Surrogate-model predictions

Ta on Si's site next to interstitial N in 4H-SiC [P63mc] was studied in surrogate HSE06 (remark: shallow levels aren't counted), where its (+/0) CTL above the VBM equals 1.04 eV.
Interstitial chromium complexed with an yttrium atom occupying a hafnium lattice site in monoclinic HfO2 [P21/c, no. 14] was studied in ML-predicted HSE06 (remark: shallow levels aren't counted), where its (2+/+) CTL above the VBM equals 2.39 eV.